Compound; Space group; Method; Room-temperature resistivity [uOhm cm]
SmPd4Mg5 intermetallic; Pnma, #62; ML-r2SCAN meta-GGA; 20.7
TiGe; Fm-3m; ML-r2SCAN meta-GGA; 29.7
W2CoP2; Immm; ML-r2SCAN meta-GGA; 40.0
Ta2SiGe3; Fddd, #70; ML-r2SCAN meta-GGA; 28.7
Y2Cr3Ni6Rh8 intermetallic; Pm-3m, #221; ML-GGA-PBEsol; 32.0
MoZn7TaMg7O16; P-1, #2; ML-PBEsol + SOC; 37.3
Sn2Te5; R3m; ML-PBEsol + SOC; 87
hafnium zirconium carbide (HfZrC2); P4/mmm, #123; ML-r2SCAN meta-GGA; 15.6
WTa3Na2Rb2O12; R3m, #160; ML-r2SCAN meta-GGA; 42.8
Sr2Ag3Ga5 intermetallic; Ibam, #72; ML-r2SCAN meta-GGA; 30.4
Hf2TaRe3; R-3m; ML-r2SCAN meta-GGA; 26.7
ZrPdAuAl intermetallic; P63mc, #186; ML-r2SCAN meta-GGA; 50
AuIr2Cu2AlTi4; P4mm, #99; ML-r2SCAN meta-GGA; 31.2
YRhZn intermetallic; P6/mmm, #191; ML-r2SCAN meta-GGA; 23.3
Ni7Pt intermetallic; R-3m, #166; ML-r2SCAN meta-GGA; 3.76
Ba2CrSb10Pd4; Pmma, #51; ML-PBEsol + SOC; 71